Estimates for ideal, clean interfaces

Compound & Method & Remark & Work of separation [J/m^2] \\
\hline
IrGe(001)/RbTmS$_{2}$(10$\bar{1}$4) junction & estimated r2SCAN+rVV10 & this method failed a lab check: work of separation & 0.92 \\
Ca(111)/trigonal Pr$_{2}$O$_{3}$(0001) junction & estimated r2SCAN+rVV10 & this method failed a lab check: work of separation & 1.38 \\
WTe$_{2}$(001)/NbP(001) junction & estimated r2SCAN+rVV10 & - & 1.83 \\
CoSi$_{2}$(110)/TiPtSn(110) junction & estimated r2SCAN+rVV10 & this method failed a lab check: work of separation & 3.13 \\
Ni$_{3}$N(10$\bar{1}$1)/WSi$_{2}$(101) junction & estimated r2SCAN+rVV10 & - & 5.2 \\
KLaO$_{2}$(10$\bar{1}$4)/monoclinic BiVO$_{4}$(010) junction & estimated r2SCAN+rVV10 & - & 1.1 \\
Th(110)/Ni$_{3}$P(110) junction & estimated r2SCAN+rVV10 & - & 3.08 \\
Ta$_{4}$AlC$_{3}$(0001)/NiAl(111) junction & estimated r2SCAN+rVV10 & - & 4.5 \\
PbI$_{2}$(0001) [4H polytype]/Na$_{3}$Sb(0001) junction & estimated r2SCAN+rVV10 & - & 0.26 \\
Ru(0001) on HfO2(110) (polar orthorhombic hafnia structure) & estimated r2SCAN+rVV10 & this method failed a lab check: a work of adhesion's change between two substrates & 1.99 \\
Fm-3m TiN(100) on P42/mnm NiF2(110) & estimated r2SCAN+rVV10 & this method failed a lab check: work of separation & 0.92 \\
P6422 TaSi2(10-10) on Fm-3m Ca(100) & estimated r2SCAN+rVV10 & - & 2.3 \\
PtCoO$_{2}$(01$\bar{1}$2)/InN(11$\bar{2}$0) junction & estimated r2SCAN+rVV10 & this method failed a lab check: work of separation & 1.89 \\
C2/c BiVO4(110) on Pbcn AlTaO4(010) & estimated r2SCAN+rVV10 & - & 1.11 \\
Ta(100)/Ca$_{4}$As$_{2}$O(001) junction & estimated r2SCAN+rVV10 & this method failed a lab check: work of separation & 1.35 \\
Nd(0001)/ZrIr$_{3}$(111) junction & estimated r2SCAN+rVV10 & - & 3.63 \\
TaSb$_{2}$(001)/ZrTe(11$\bar{2}$0) junction & estimated r2SCAN+rVV10 & - & 2.08 \\
Ba$_{2}$PbO$_{4}$(110)/YNiSb(100) junction & estimated r2SCAN+rVV10 & - & 2.41 \\
P63/mmc Ru(10-11) on C2/c Al2Ge2O7(11-1) & estimated r2SCAN+rVV10 & this method failed a lab check: work of separation & 1.27 \\
P4/mmm MnPt(001) on P63/mmc Ti(10-10) & estimated r2SCAN+rVV10 & - & 4.57 \\
OsSi(100)/SiO$_{2}$(001) (I$\bar{4}$2d) junction & estimated r2SCAN+rVV10 & - & 2.56 \\
AlInAs$_{2}$(001) [zincblende (100)]/AlAs(100) junction & estimated r2SCAN+rVV10 & - & 1.39 \\
KMnF$_{3}$(100)/NiO(100) junction & estimated r2SCAN+rVV10 & - & 2.04 \\
Pm-3m Fe4N(110) on Pnma Ni2Ge(100) & estimated r2SCAN+rVV10 & - & 4.23 \\
Cu(100)/HgIn(10$\bar{1}$4) junction & estimated r2SCAN+rVV10 & - & 2.13 \\
Fm-3m RbCl(110) on Fd-3m Si(110) & estimated r2SCAN+rVV10 & - & 0.34 \\
HfSiS(001)/Mg(0001) junction & estimated r2SCAN+rVV10 & - & 0.59 \\
rutile-structured RuO$_{2}$(110) covered by Re(0001) & estimated r2SCAN+rVV10 & this method has passed no lab check, and failed one on pairs that react & 3.23 \\
BiF$_{3}$(100)/CuGaS$_{2}$(110) junction & estimated r2SCAN+rVV10 & - & 0.65 \\
I4/mmm VNi3(112) on I41md TaAs(101) & estimated r2SCAN+rVV10 & - & 3.83 \\
CaGa$_{2}$As$_{2}$(10$\bar{1}$4)/Na$_{2}$Se(111) junction & estimated r2SCAN+rVV10 & - & 0.51 \\
W$_{2}$B(211)/CaSe(100) junction & estimated r2SCAN+rVV10 & this method failed a lab check: work of separation & 1.37 \\